Estimates for ideal, clean interfaces

Calculations on Fm-3m Pt(110) on P-3m1 Co2AlSi2(0001) with ML-r2SCAN+rVV10 yield an ideal work of separation (W_sep) of 4.54 J/m^2.

Calculations on the rock salt-structured TiN(001)–Ba(110) interface with ML-r2SCAN+rVV10 (remark: this method has passed no lab check, and failed one on pairs that react) yield a separation work of 0.93 J/m^2.

With ML-r2SCAN+rVV10, we obtain for CuAu3(111) (Pm-3m)/MoO2(100) (P4_2/mnm) an ideal work of separation (W_sep) of 0.87 J/m^2.

With ML-r2SCAN+rVV10, we obtain for Fm-3m Ir(110) on P63/mmc CuScO2(11-22) (remark: this method failed a lab check: work of separation) an ideal work of separation (W_sep) of 2.64 J/m^2.

Calculations on CuAu3(110) (Pm-3m)/Si3Ge(112) (P-4m2) [diamond structure (110)] with ML-r2SCAN+rVV10 (remark: this method failed a lab check: work of separation) yield an ideal work of separation (W_sep) of 2.69 J/m^2.

With ML-r2SCAN+rVV10, we obtain for Pm-3m CsBr(110) on P6222 CrSi2(10-10) an ideal work of separation (W_sep) of 1.04 J/m^2.

With ML-r2SCAN+rVV10, we obtain for YMg(110) (Pm-3m)/ZrRu(100) (Pm-3m) an ideal work of separation (W_sep) of 4.4 J/m^2.

With ML-r2SCAN+rVV10, we obtain for C2/m Pt3Si(10-1) on R-3c FeBO3(10-11) (remark: this method failed a lab check: work of separation) an ideal work of separation (W_sep) of 1.29 J/m^2.

Calculations on Pmmn TaNi3(010) on R-3c Ti2O3(0001) with ML-r2SCAN+rVV10 yield an ideal work of separation (W_sep) of 2.82 J/m^2.

Calculations on RbO(001) (Immm)/PbTiO3(100) (P4mm) with ML-r2SCAN+rVV10 yield an ideal work of separation (W_sep) of 0.46 J/m^2.

With ML-r2SCAN+rVV10, we obtain for Zn(0001) (P6_3/mmc)/YH2(110) (Fm-3m) an ideal work of separation (W_sep) of 1.54 J/m^2.

Calculations on Na3As(0001) (P6_3/mmc)/CdS(0001)A (P6_3mc) with ML-r2SCAN+rVV10 yield an ideal work of separation (W_sep) of 0.92 J/m^2.

Calculations on the fluorite-structured ThO2(111)–Tl(0001) interface with ML-r2SCAN+rVV10 (remark: this method failed a lab check: a work of adhesion's change between two substrates) yield a separation work of 0.44 J/m^2.

With ML-r2SCAN+rVV10, we obtain for CoGe2(111) (Cmce)/Ta(110) (Im-3m) an ideal work of separation (W_sep) of 3.87 J/m^2.

With ML-r2SCAN+rVV10, we obtain for W(100) (Im-3m)/TmAu(110) (Pm-3m) an ideal work of separation (W_sep) of 3.46 J/m^2.

With ML-r2SCAN+rVV10, we obtain for Nb3Au(110) (Pm-3n)/Ir(111) (Fm-3m) an ideal work of separation (W_sep) of 5.87 J/m^2.

Calculations on Pbam Ru5Si3(010) on I-42m Ag2ZnSnS4(001) with ML-r2SCAN+rVV10 (remark: this method failed a lab check: work of separation) yield an ideal work of separation (W_sep) of 1.54 J/m^2.

With ML-r2SCAN+rVV10, we obtain for MnPd(110) (P4/mmm)/V2AlC(0001) (P6_3/mmc) an ideal work of separation (W_sep) of 4.22 J/m^2.

Calculations on Dy(10-11) (P6_3/mmc)/ErMg(110) (Pm-3m) with ML-r2SCAN+rVV10 yield an ideal work of separation (W_sep) of 1.97 J/m^2.

With ML-r2SCAN+rVV10, we obtain for LuIr2(110) (Fd-3m)/Fe(111) (Im-3m) an ideal work of separation (W_sep) of 4.24 J/m^2.

Calculations on R-3m Sb(01-15) on R-3m Sb2Te3(0001) with ML-r2SCAN+rVV10 (remark: this method failed a lab check: work of separation) yield an ideal work of separation (W_sep) of 0.24 J/m^2.

With ML-r2SCAN+rVV10, we obtain for V3Ge(100) (Pm-3n)/VRh3(100) (Pm-3m) an ideal work of separation (W_sep) of 4.73 J/m^2.

Calculations on TiGe2(010) (Fddd)/Rh(100) (Fm-3m) with ML-r2SCAN+rVV10 yield an ideal work of separation (W_sep) of 4.17 J/m^2.

Calculations on P63/mmc MnSb(10-11) on C2/m MgV2O6(001) with ML-r2SCAN+rVV10 (remark: this method failed a lab check: work of separation) yield an ideal work of separation (W_sep) of 0.94 J/m^2.